Estimates for ideal, clean interfaces

crystal  theory  remark  work of separation [J/m²]
P63/mcm Y5Ge3(10-10) on Fm-3m RbH(100)  ML-estimated r2SCAN+rVV10  this method failed a lab check: work of separation  0.86
P-3m1 SiTe2(0001)/P42/mbc SeO2(100) junction  ML-estimated r2SCAN+rVV10  this method failed a lab check: work of separation  0.19
Im-3m Na(110)/Ima2 Ba2In2O5(100) junction  ML-estimated r2SCAN+rVV10  this method failed a lab check: work of separation  2.18
P4/mmm MnIr(112)/Ibam Ti6Ge5(010) junction  ML-estimated r2SCAN+rVV10  -  4.21
Im-3m Cr(100)/P-6m2 MoC(11-20) junction  ML-estimated r2SCAN+rVV10  -  4.18
Pm-3n Nb3Pt(110)/P63/mmc Tl(0001) junction  ML-estimated r2SCAN+rVV10  -  2.23
P6/mmm NbB2(10-11)/P63/mmc Ti2AlC(0001) junction  ML-estimated r2SCAN+rVV10  -  4.46
Fm-3m ThSe(100)/Fm-3m Ag(111) junction  ML-estimated r2SCAN+rVV10  -  1.36